# Machine-learning estimates for possibly hypothetical materials (not first-principles results)

Task: estimate the ML-DFT (r2SCAN) result for Ba3Ca4Gd3Lu3NiTe12 (space group R3, no. 146).
Answer: formation energy -1.61 eV per atom

Task: estimate the ML-hybrid DFT (HSE06) result for Li2LaGdSe4 (space group Pca21).
Answer: formation energy -1.91 eV per atom

Q: What does ML-DFT (r2SCAN) give for TaNbZn13 (space group I4/mmm, no. 139)?
A: The formation energy is -0.07 eV per atom.

Q: What does ML-DFT (r2SCAN) give for Sc3Ni8Cu (space group R3m, no. 160)?
A: The formation energy is -0.39 eV per atom.

Q: What does ML-DFT (r2SCAN) give for YZrWOs3 (space group P63mc, no. 186)?
A: The formation energy is -0.31 eV per atom.

Q: What does ML-DFT (r2SCAN) give for BaMnO2Cl (space group Cmcm, no. 63)?
A: The formation energy is -2.57 eV per atom.

Task: estimate the ML-r²SCAN+rVV10 result for RbBr2N (space group P4/mmm, no. 123).
Answer: formation energy -0.68 eV per atom

Q: What does ML-DFT (r2SCAN) give for ZrSc2TaN5 (space group P1, no. 1)?
A: The formation energy is -1.81 eV per atom.

Task: estimate the ML-DFT (r2SCAN) result for TiNb3V8 (space group P3m1).
Answer: formation energy -0.01 eV per atom

Q: What does ML-DFT (r2SCAN) give for La5Sn2 (space group C2/c, no. 15)?
A: The formation energy is -0.60 eV per atom.

Q: What does ML-r²SCAN+rVV10 give for Sc5AsO4 (space group Immm, no. 71)?
A: The formation energy is -2.87 eV per atom.

Task: estimate the ML-r²SCAN+U result for ZnFeSn2O6 (space group P1, no. 1).
Answer: formation energy -1.78 eV per atom

Task: estimate the ML-DFT (r2SCAN) result for Ag3SiS4 (space group R3c, no. 161).
Answer: formation energy -0.31 eV per atom

Task: estimate the ML-r²SCAN+rVV10 result for YO (yttrium monoxide) (space group Fm-3m, no. 225).
Answer: formation energy -3.13 eV per atom

Q: What does ML-r²SCAN+U+rVV10 give for Rb12Mo4I3Br21 (space group C2/c, no. 15)?
A: The formation energy is -1.52 eV per atom.

Q: What does ML-r²SCAN+rVV10 give for Ca8As5Cl (space group I-4, no. 82)?
A: The formation energy is -1.57 eV per atom.